# ML estimates for possibly hypothetical materials

Nb2BaO6 [P-4] was studied in ML-DFT-r2SCAN, where its Debye temperature equals 418 K. Zn9Rh2La [I4_1/amd] was studied in ML-DFT-r2SCAN, where its daylight through a 10 nm film equals 24.0 %. Ir2Mo2Zn3V2 [P6_322] was studied in ML-DFT-r2SCAN, where its lowest plasma frequency equals 2.07 eV. Within ML-DFT-r2SCAN, FeMg6O8 [Fm-3m] is found to have a vibrational free energy (600 K) of -5 meV/atom. RhSrSiN [P4/nmm] was studied in ML-DFT-r2SCAN, where its elastic constant (C33) equals 221 GPa. PbTa6Sb [Pm-3] was studied in ML-DFT-r2SCAN, where its lowest plasmon equals 20.3 eV. In2NiO4 spinel was studied in ML-DFT-r2SCAN, where its electron polaron binding equals 66 meV. Pb2Ir [Cmce] was studied in ML-DFT-r2SCAN, where its interband ε2 (1.25 eV) equals 33.4.